# Estimates from a network trained on simulations for known or invented materials

We ran ML-r2SCAN+rVV10 with HSE06 band edges on a silicon substitutional on aluminum in cubic In3AlSb4 (P-43m, #215) (in the growth environment that most promotes this defect) (remark: further charges may be stable) and found that its defect formation energy with E_F halfway between the VBM and CBM is 0.69 eV.
When cubic rubidium chloride (100) covered by bcc niobium (111) is calculated with ML-r2SCAN+rVV10 with HSE06 band edges (remark: this method failed a lab check), the n-type Schottky barrier height is 1.10 eV.
When monoclinic RbGdP4O12 (P21/c, #14) is calculated with ML-HSE06, the estimated band gap E_g is 7.50 eV.
When monoclinic Mo4Rh4Pt (C2/m, #12) is calculated with ML-r2SCAN, the rigidity modulus is 140 GPa.
We ran ML-r2SCAN on rhombohedral Y8B3NSe4 (R-3m, #166) and found that its rigidity modulus is 59 GPa.
We ran ML-r2SCAN on the tetragonal Nb5Al4(110) surface (P41212, #92) and found that its workfunction is 4.34 eV.
When the hafnium oxide/crystalline HfTi interface is calculated with ML-r2SCAN (remark: a learned potential made the glass), the work per unit area to separate the interface without relaxation is 4.27 J/m².
We ran ML-r2SCAN on W2B on H-terminated diamond(001) and found that its interfacial energy is 3.54 J/m².
We ran ML-r2SCAN on rhombohedral KSc2Te4 (R-3m, #166) and found that its heat of formation is -1.29 eV/atom.
We ran ML-r2SCAN on the hafnium oxide/crystalline Ti3MoN4 interface (remark: a learned potential made the glass) and found that its work per unit area to separate the interface without relaxation is 1.86 J/m².
We ran ML-r2SCAN+D3 on amorphous Ge24Si9Se67 (remark: a learned potential made the glass) and found that its E_form is -0.23 eV/atom.
When the (10-14) surface of NaErO2 (R-3m) is calculated with ML-r2SCAN (remark: 4f levels left out), the ionization potential (IP) is 4.65 eV.